Machine-learning estimates, not calculations

Compound; Symmetry; Case; Method; Remark; Result
bixbyite Sc2O3; -; complex of the Mo_Sc substitutional defect and La substituting for Sc at nearest-neighbour separation; ML-estimated HSE06; shallow levels aren't counted; location of ε(0/-1) above the valence band edge 4.99 eV
zinc-blende GaP; -; complex of substitutional arsenic on the phosphorus sublattice and beryllium replacing a gallium atom; ML-estimated HSE06; -; binding energy of the -1 complex 0.09 eV
h-BN; -; Be_B substitution next to an O_i interstitial; ML-estimated HSE06; -; binding energy (attraction positive) for Be_B(0) + O_i(0) → Be_B–O_i(0) 1.85 eV
cuprite Cu2O; -; Re at a site normally held by Cu paired with La at a site normally held by Cu at nearest-neighbour distance; ML-HSE06; -; binding energy (positive if they attract) (La_Cu(+1) + Re_Cu(+1) → La_Cu–Re_Cu(+2)) 0.18 eV
2H-AlN; -; single Al interstitial as a nearest neighbour of a single C atom replacing N; ML-HSE06; -; binding energy (attraction positive) for C_N(-1) + Al_i(+3) → C_N–Al_i(+2) 2.93 eV
zinc-blende InP; F-43m; B_In-C_P pair; surrogate HSE06; -; binding energy for B_In(0) + C_P(-1) + 3 h⁺ → B_In–C_P(+2) -0.1 eV
zinc-blende ZnTe; -; interstitially diffusing H [+1]; estimated r2SCAN; -; migration barrier 0.5 eV
β-Ga2O3; -; first-neighbour pair formed by substitutional Sn on the Ga site and an extra Ga atom between lattice sites; ML-HSE06; shallow levels aren't counted; +4/+2 level relative to the VBM 3.1 eV
hafnon (HfSiO4); -; complex of Na replacing a Hf atom and interstitial N; ML-estimated HSE06; shallow levels aren't counted; thermodynamic -4/-5 level above the valence band 5.83 eV
4H-SiC; -; F_C substitution paired with In in place of one C atom; ML-HSE06; -; neutral binding energy 3.35 eV
C; Fd-3m; substitutional Hf on the C sublattice diffusing with a C vacancy [0], diamond-cubic; surrogate HSE06; -; migration barrier 9.48 eV
wurtzite GaN; P63mc; single Cu atom replacing Ga with substitutional P on the Ga site as its nearest neighbour; estimated HSE06; shallow levels aren't counted; CBM-referenced depth of ε(+1/0) 2.21 eV
litharge-type SnO; -; complex of W replacing a Sn atom and the O vacancy; estimated HSE06; -; binding energy (positive if they attract) (between neutral defects) 0.29 eV
HfZrO4; Pc; F on O's site next to interstitial N, an ordered alloy; ML-HSE06; -; binding energy (positive if they attract) (F_O(+1) + N_i(-1) → F_O–N_i(0)) 0.48 eV
wurtzite ZnO; P63mc; 1NN complex of one In atom in place of a host Zn atom with the Se_O substitutional defect; ML-predicted HSE06; -; binding energy when E_F lies at the valence band's top -0.47 eV
ZrSiO4; -; Fe interstitial, q = +2, zircon-type; estimated HSE06; -; migration enthalpy 0.48 eV
garnet Y3Al5O12; -; interstitially diffusing Hf, q = +4; ML-r2SCAN; -; migration enthalpy 1.7 eV
rhombohedral LaAlO3; R-3c; Ca on La's site next to Zn on La's site; ML-predicted HSE06; -; pair binding energy (Ca_La(-1) + Zn_La(+1) → Ca_La–Zn_La(0)) 0.39 eV
InGaZnO4; P2/m; Mn_In substitution beside Ge in place of one In atom, an ordered alloy; ML-estimated HSE06; shallow levels aren't counted; thermodynamic charge transition level (+3/+2) from the valence band 0.01 eV
ZrO2; -; As atom at an interstitial site in charge state +3, tetragonal; ML-estimated HSE06; -; migration enthalpy 1.93 eV
bixbyite Y2O3; -; single O vacancy paired with P at a site normally held by Y at nearest-neighbour distance; ML-HSE06; -; charge-neutral pair binding energy 1.1 eV
2H-MoS2; P63/mmc; Fe in place of one Mo atom next to interstitial Cr; ML-HSE06; shallow levels aren't counted; thermodynamic +1/0 level above the valence band 1.35 eV
rutile TiO2; P42/mnm; C occupying one O site adjacent to substitutional K on the Ti site; estimated HSE06; -; reaction energy gain for C_O(+2) + K_Ti(-3) → C_O–K_Ti(-1) 1.02 eV
bulk 2H-WS2; -; Re on W's site next to a vacancy of W; estimated HSE06; -; energy lowering upon pairing, Re_W(0) + v_W(-2) → Re_W–v_W(-2) 1.27 eV
wurtzite BeO; P63mc; vacancy left by a missing O atom directly beside an interstitial Ni atom; ML-HSE06; -; binding energy of the 0 complex 1.66 eV
sapphire (Al2O3); -; extra Na atom between lattice sites directly beside Li substituting for Al; ML-predicted HSE06; shallow levels aren't counted; +2/+1 thermodynamic level below the CBM 7.79 eV
2H-WSe2; -; Ti on the W sublattice directly beside Fe at a site normally held by W; ML-predicted HSE06; -; binding energy for E_F pinned at the valence band's top 0.13 eV
monoclinic HfO2; -; As_O-V_O pair [+1]; surrogate r2SCAN; -; migration barrier 2.93 eV
Nb; Im-3m; sodium hopping via vacancies, bcc, on Nb's site, paired with a vacancy of Nb; ML-predicted r2SCAN; -; rate-limiting migration barrier 1.13 eV
diamond-cubic Ge; -; Cd on Ge's site next to S on Ge's site; ML-predicted HSE06; -; binding energy (positive if they attract) (Fermi level at the conduction band's bottom) 1.15 eV
diamond cubic Si; Fd-3m; one Ni atom in place of a host Si atom with the Pt-on-Si substitution as its nearest neighbour; ML-predicted HSE06; -; binding energy (positive if they attract) (between neutral defects) 1.25 eV
zinc-blende CdTe; F-43m; nearest-neighbor pair of a Sn atom occupying a Cd site and Ge substituting for Cd; ML-predicted HSE06; -; fixed-charge binding energy (q = +4) -0.98 eV